Surrogate-model predictions

Formula & Method & Remark & Work of separation [J/m²] \\
\hline
Fd-3m MgCu2(100) on I4/mcm Mo5Si3(100) & estimated r²SCAN+rVV10 & - & 3.41 \\
TaRu(101) deposited on MnIr(112) & estimated r²SCAN+rVV10 & - & 4.53 \\
Pca21 ZrO2(110) on R-3c InF3(10-14) & estimated r²SCAN+rVV10 & - & 2.86 \\
NdNbO₄(22-1) deposited on Mg₂Si(111) & estimated r²SCAN+rVV10 & - & 0.99 \\
ZnTiO₃(0001) deposited on SmSI(0001) & estimated r²SCAN+rVV10 & - & 0.29 \\
TiRu(111) deposited on AlP(111)A & estimated r²SCAN+rVV10 & this method failed a lab check: work of separation & 3.71 \\
NiS(02-21) deposited on NbAu₂(10-11) & estimated r²SCAN+rVV10 & - & 2.3 \\
LaPd₃(111) deposited on CoPt(101) & estimated r²SCAN+rVV10 & - & 3.03 \\